ML-r2SCAN+rVV10 with HSE06 band edges gives a cubic TaN(100)/orthorhombic AlGaN<sub>2</sub>(010) [wurtzite (10-10)] stack (remark: this method failed a lab check) a p-type Schottky barrier of 2.49 eV.